Calculated results with some random noise added

Formula & Space group & Case & Theory & Remark & Result \\
\hline
wurtzite AlN & P63mc & C on N's site next to Ga on Al's site & approximate HSE & - & binding energy E$_b$ ((C$_\text{N}$-Ga$_\text{Al}$)$^{•}$ formed from C$_\text{N}^{•}$ + Ga$_\text{Al}^{×}$, isolated defects minus complex) -0.23 eV \\
monoclinic ZrO$_2$ & No. 14 & F$_\text{O}$-V$_\text{Zr}$ pair & approximate HSE & the host may rearrange around F_O–v_Zr(+1); F_O–v_Zr can rearrange into a lower defect; the host may rearrange around v_Zr(0); v_Zr can rearrange into a lower defect & binding energy E$_b$ ((F$_\text{O}$-V$_\text{Zr}$)$^{•}$ formed from F$_\text{O}^{•}$ + V$_\text{Zr}^{×}$, isolated defects minus complex) 0.43 eV \\
monoclinic HfO$_2$ & - & S$_\text{O}$-F$_\text{i}$ pair & approximate HSE & S_O–F_i(+3) can rearrange into a lower defect; S_O–F_i can rearrange into a lower defect; the host may rearrange around S_O–F_i(+3); F_i can rearrange into a lower defect & binding energy E$_b$ ((S$_\text{O}$-F$_\text{i}$)$^{•••}$ formed from S$_\text{O}^{••••}$ + F$_\text{i}$′, isolated defects minus complex) 2.05 eV \\
zinc-blende GaAs & F-43m & Se on As's site next to interstitial H & approximate HSE & - & binding energy E$_b$ ((Se$_\text{As}$-H$_\text{i}$)$^{••}$ formed from Se$_\text{As}^{•}$ + H$_\text{i}^{•}$, isolated defects minus complex) -0.53 eV \\
theta-Al$_2$O$_3$ & No. 12 & Hf$_\text{Al}$-Mg$_\text{Al}$ pair & approximate HSE & - & binding energy E$_b$ (Fermi level at the valence band maximum, isolated defects minus complex) 0.8 eV \\
GaN & - & C$_\text{N}$-F$_\text{N}$ pair & approximate HSE & - & binding energy E$_b$ (neutral pair from neutral constituents, isolated defects minus complex) 2.02 eV \\
4H-SiC & P63mc & Cl on C's site next to interstitial F & approximate HSE & - & binding energy E$_b$ (Fermi level in the middle of the gap, isolated defects minus complex) 1.97 eV \\
ordered Hf$_{0.5}$Zr$_{0.5}$O$_2$ & No. 7 & N$_\text{O}$-Ti$_\text{Hf}$ pair, ordered arrangement of the alloy atoms & approximate HSE & - & binding energy E$_b$ ((N$_\text{O}$-Ti$_\text{Hf}$)$^{•}$ formed from N$_\text{O}^{•}$ + Ti$_\text{Hf}^{×}$, isolated defects minus complex) 0.82 eV \\
α-quartz SiO$_2$ & - & C$_\text{Si}$-F$_\text{i}$ pair & approximate HSE & some electrons of C_Si–F_i(-3) may be the host's own; C_Si–F_i(-3) may not be converged; C_Si–F_i can rearrange into a lower defect; some electrons of C_Si(-2) may be the host's own; the host may rearrange around C_Si(-2); F_i can rearrange into a lower defect & binding energy E$_b$ ((C$_\text{Si}$-F$_\text{i}$)′′′ formed from C$_\text{Si}$′′ + F$_\text{i}$′, isolated defects minus complex) -0.98 eV \\